Estimates, from a fitted model

Ce2Au2Al displays an ML-estimated Young modulus of 75 GPa.
Nb0.5W0.5C0.964 displays an ML-estimated Young modulus of 390 GPa.
Ti2AlSe displays an ML-estimated Young modulus of 160 GPa.
Ti0.54V0.46C displays an ML-estimated Young modulus of 400 GPa.